Estimated by a model fitted to DFT

surrogate r2SCAN+rVV10 run on cubic LuMg(110)/CsCl-type YbPd(111) finished: ideal work of separation (W_sep) = 2.8 J m⁻²